ML-PBEsol gives the (0001) surface of Ti6MnGe2 [P-62m] a surface energy of 2.13 J/m². ML-HSE06+SOC predicts that In0.8125Al0.1875As0.625P0.375/InAs0.8125P0.1875 on In0.8125Al0.1875As(001) (remark: this method failed a lab check) has a hole barrier from the first layer into the second of -0.15 eV. ML-r²SCAN gives W81Hf5B14 metallic glass (remark: a learned potential made the glass; the modulus is about 15% above a fully relaxed glass's) a Young's modulus of 234 GPa. ML-r2SCAN+rVV10 gives CdPaCl6 [R-3] a mean electron mass of 3.5 electron masses. ML-HSE06 gives WPdBa2O6 [C2/m, monoclinic] an electronic permittivity of 4.65. ML-r2SCAN+rVV10 with HSE06 band edges gives P-3m1 PtS2(0001) on Fd-3m Si(111), fit 4 a valence offset (film less substrate) of 0.20 eV. an ML model of a dielectric-dependent hybrid+SOC gives the junction between β-In0.25Ga1.75O3 and β-Al0.75In0.5Ga0.75O3, strained to β-Al0.5In0.25Ga1.25O3 (010) (remark: this method failed a lab check) a hole barrier from the first layer into the second of -0.07 eV. ML-HSE06+SOC predicts that In0.375Al0.625As0.125P0.875/GaAs0.625P0.375 on GaAs(001) (remark: this method failed a lab check) has an electron barrier from the first layer into the second of 0.12 eV. ML-r2SCAN+U predicts that Fe15Sr5Ba10O42 [Cmce, orthorhombic] has a hole mass of 4.2 m_e. ML-r²SCAN predicts that an ErH2/Ga2AsSb(001) Schottky contact has an interface energy of -0.05 J/m². ML-r2SCAN+U gives Co3Ga2AlSe3S6 [P-1, triclinic] an energy of formation of -0.65 eV per atom. ML-r2SCAN with HSE06 band edges predicts that interstitial H (H_{i}) in Zn2MoO7Ge [P21, monoclinic] (in the growth limit that most favours this defect) (remark: further charges may be stable) has a formation energy with Fermi level in mid gap of 0.07 eV. ML-r²SCAN gives largely disordered MoTl on top of a-ZrO2, interfacial oxygen 2 nm⁻² (remark: a learned potential made the glass) a unrelaxed work of separation of 1.71 J/m². ML-HSE06 gives In on the S site (In_{S}) in In2SrS4 [Fddd, orthorhombic] (remark: further charges may be stable) a transition level above valence band (+1/0) of 2.42 eV. ML-r2SCAN+D3 predicts that amorphous Ge14Sb14Se72 (remark: a learned potential made the glass) has an estimated gap without tail states of 1.52 eV. ML-r2SCAN+U and HSE06 predicts that rutile CuF2 [P42/mnm, tetragonal] has an electronic permittivity of 2.50. ML-r²SCAN predicts that the (111) face of Ga2CaSi2 [P4/nmm, tetragonal] has a surface energy of 0.59 J/m². ML-r2SCAN+U gives Cr2Co2P4Pb3O19 [C2/c] a hole mass of 13.0 m_e. ML-r²SCAN predicts that Pd at infinite dilution in face-centered tetragonal In has a heat of solution from its element of -0.47 eV. ML-r2SCAN+D3 predicts that a-As29Te71 (remark: a learned potential made the glass) has an estimated gap without tail states of 0.92 eV. ML-HSE06+SOC gives the junction between In0.5Al0.5As and In0.5625Al0.4375As0.9375Sb0.0625, strained to InAs (001) (remark: this method failed a lab check) an electron barrier from the first layer into the second of -0.10 eV. ML-HSE06 predicts that C replacing P (C_{P}) in Sr3BO3P [P63/mmc, hexagonal] (remark: further charges may be stable) has a transition level above valence band (0/-1) of 1.81 eV. ML-r²SCAN predicts that Au2Pd4Sn6Y2Ca [Fm-3m, cubic] has a resistivity at 300 K of 30.3 μΩ cm. ML-RPBE predicts that the (0001) face of Zn2MgCa2P3 [P63/mmc, hexagonal] has an adsorption energy of OH by RPBE of -1.03 eV. ML-r2SCAN+rVV10 predicts that the (111) surface of CaSr2AlP3 [Cmce] has a surface energy of 0.84 J/m². ML-r2SCAN+rVV10 gives HgAg2SiSe4 [Pmn21, orthorhombic] an estimated band gap of 0.43 eV. ML-r²SCAN predicts that a PdSb/Ga2AsSb(110) Schottky contact has an interface energy of 0.52 J/m². ML-r²SCAN predicts that Pt3Pd3Co2Fe [Fmm2, orthorhombic] has an energy of formation of -0.14 eV per atom. ML-r²SCAN predicts that the (112) face of ordered Hf2.5Ti0.5Zn2 [P4/mmm, tetragonal] has a work function of 4.09 eV. ML-HSE06 predicts that NaPTeO6 [P-31c, trigonal] has an estimated band gap of 5.16 eV. ML-HSE06+SOC predicts that the junction between Si0.5625Ge0.40625Sn0.03125 and Si0.65625Ge0.34375, strained to Si0.75Ge0.25 (001) (remark: this method failed a lab check) has an electron barrier from the first layer into the second of -0.03 eV. ML-r2SCAN+rVV10 with HSE06 band edges gives the Pb(110)/ML SnS contact (remark: this method failed a lab check) an electron barrier of 0.77 eV.